Values estimated by a neural network for materials that may not exist.

Formula	Space group	Case	Method	Surface energy per unit area [J/m2]
V7Rh	I4/mmm	(314) surface	ML-r²SCAN	3.08